# Values estimated by a neural network for possibly hypothetical materials

- amorphous SiO<sub>2</sub>–HfO<sub>2</sub> dielectric stack incorporating a layer of Ba–Rb–O with cation fractions of 50% Ba and 50% Rb: ML-r2SCAN meta-GGA (remark: a learned potential made the glass; this method failed a lab check; the HfO2 is largely crystalline) ΔV<sub>th</sub> -1.798 V
- Im-3m W(110) on P21/c Ba3As14(010): ML-r²SCAN+rVV10 with HSE06 band edges (remark: this method failed a lab check) electron injection barrier 1.04 eV
- Ba3Sr4Nb3Ge7N19 (P3121): ML-r2SCAN meta-GGA (remark: without LO-TO splitting) highest-frequency Γ mode without LO–TO splitting 911 cm^-1
- MoTa<sub>2</sub>Cs<sub>2</sub>S<sub>6</sub> (R32): ML-r2SCAN meta-GGA m<sub>h</sub>* 0.94 m_0
- Ca2Al3Pt4Rh (P1): ML-r2SCAN meta-GGA plasma frequency ω<sub>p</sub> 3.39 eV
- MnLi<sub>2</sub>P<sub>2</sub>O<sub>7</sub> (P-1): ML-r²SCAN+U and HSE06 low-frequency dielectric constant 7.2
- PbCa<sub>3</sub>S<sub>4</sub> (R-3m): ML-r2SCAN meta-GGA ΔE<sub>f</sub> -1.99 eV per atom
- monolayer PbI2 on 1T-TaSe2: ML-r²SCAN+rVV10 with HSE06 band edges (remark: this method failed a lab check) electron injection barrier 0.73 eV
- LiTa3O8 (P21/c): ML-r2SCAN meta-GGA estimated energy band gap 4.12 eV
- HfO<sub>2</sub> covered by crystalline IrRu: ML-r2SCAN meta-GGA (remark: a learned potential made the glass) work of separation W<sub>sep</sub> without relaxation 1.53 J/m^2
- 1L PtS<sub>2</sub>/ZrSiSe interface: ML-r²SCAN+rVV10 with HSE06 band edges (remark: this method failed a lab check) electron injection barrier 0.79 eV
- Cd<sub>2</sub>Zn<sub>3</sub>Ba<sub>10</sub>Si<sub>10</sub>S<sub>35</sub> (P-1): ML-GW (G0W0 from HSE06) estimated energy band gap 4.62 eV
- scheelite-type CaWO<sub>4</sub> (112) deposited on cubic PbS (100), coincidence cell 2: ML-r²SCAN+rVV10 with HSE06 band edges VBM of the film relative to the substrate -3.86 eV
- RuY<sub>2</sub>Li<sub>3</sub>NaF<sub>8</sub> (Cm): ML-HSE06 hybrid DFT estimated energy band gap 2.13 eV
- Cd<sub>4</sub>Mg<sub>3</sub>Li<sub>2</sub>GeTe<sub>10</sub> (Pc): ML-r²SCANh (remark: without LO-TO splitting) highest-frequency Γ mode without LO–TO splitting 327 cm^-1
- melt-quenched amorphous AlYScON (35.1 at.% Al, 6.3 at.% Y, 3.6 at.% Sc, 30.3 at.% O and 24.8 at.% N): ML-r²SCAN+rVV10 (remark: a learned potential made the glass) mass density (ρ) 3.50 g cm⁻³